Values estimated by a neural network for materials that may not exist:

We ran ML-HSE06+SOC on AlxGa1−xAs (x = 0.0625)/InxAl1−xAs (x = 0.75) on a (001) InP substrate (remark: this method failed a lab check) and found that its hole barrier from the first layer into the second is 0.19 eV.

We ran ML-DFT (r2SCAN) on Si7Sr2Zr18 [I-4, no. 82] and found that its predicted band gap is 0.00 eV.